Approximate values from a learned model for known or invented materials.

When Fr and Au on each other's sites in FrPtAu2Se2 (R-3) (charge: 0) is calculated with ML-r²SCAN+rVV10, the energy to exchange two nearby atoms is 2.23 eV.
We ran ML-r2SCAN meta-GGA on a (001)-oriented surface of Ag2Ni14Pd3Y3 (P4/nmm) and found that its work function is 4.39 eV.
When copper aluminium disulphide (I-42d) is calculated with ML-HSE06, on the structure from r²SCAN+rVV10, the electronic permittivity in HSE06 is 5.52.
When V(S)^{×} in sodium bismuth disulfide (R-3m) (sulfur chemical potential at its upper limit) is calculated with ML-r²SCAN+rVV10, the defect formation energy is 2.41 eV.